A fitted model's guesses for possibly hypothetical materials (not first-principles results).

We ran ML-r²SCAN on Er on AlN(10-10) and found that its interface energy is 0.31 J/m².
We ran ML-r2SCAN+rVV10 on the (001) surface of Ti3PdZn2 (P4/mmm) and found that its surface energy is 2.10 J/m2.
We ran ML-r2SCAN+rVV10 on cubic beryllium sulfide (P4̄3m, no. 215) (remark: without LO-TO splitting) and found that its highest zone-center phonon frequency is 577 cm-1.
When orthorhombic B2 Be2 Mg1 O6 (Fddd, no. 70) is calculated with ML-r²SCAN, the electronic permittivity is 2.71.
When orthorhombic rubidium erbium zinc telluride RbErZnTe₃ (Cmc2₁, no. 36) is calculated with ML-r2SCAN and r2SCAN+rVV10, the electronic permittivity is 6.23.
We ran ML-r2SCAN+rVV10 on amorphous Si78Ca22 oxynitride with 65% N (remark: a learned potential made the glass) and found that its Young's modulus is 149 GPa.
We ran ML-HSE on interstitial H in V2WO8 (Cm) (remark: further charges may be stable) and found that its transition level above valence band (+1/0) is 2.31 eV.
We ran ML-r2SCAN+rVV10 on a-TaSrMgOx (Ta:Sr:Mg = 63:19:18) (remark: a learned potential made the glass) and found that its formation energy is -3.12 eV/atom.
We ran ML-r2SCAN+rVV10 on tetragonal magnesium antimonide MgSb₂ (I4₁22, no. 98) (remark: without LO-TO splitting) and found that its highest zone-center phonon frequency is 247 cm-1.
We ran ML-r2SCAN+rVV10 on the (110) surface of triclinic C₁₈H₁₅Cl₃CoN₂ (P1̄, no. 2) and found that its ionization energy is 5.38 eV.
We ran ML-r²SCAN on rhombohedral V-Mn-Fe compound V₉Mn₈Fe₂ (R3, no. 146) and found that its formation energy is -0.12 eV/atom.
We ran ML-HSE on rhombohedral K1 O8 S2 V1 (R3̄, no. 148) and found that its electronic permittivity is 2.67.
When hexagonal O9 Pb1 Si3 Sn1 (P6̄c2, no. 188) is calculated with ML-r2SCANh, the static dielectric constant is 10.7.
We ran ML-r2SCAN+rVV10 on rhombohedral ordered CdTe₀.₅S₀.₅ (R3m, no. 160) and found that its hole mass is 0.54 m_e.
When orthorhombic Ni23 Sb6 Se4 (Amm2, no. 38) is calculated with ML-r2SCAN+rVV10, the predicted band gap is 0.00 eV.
When the (101̄3) surface of trigonal As2 In3 S1 (P3̄m1, no. 164) is calculated with ML-r²SCAN, the work function is 4.32 eV.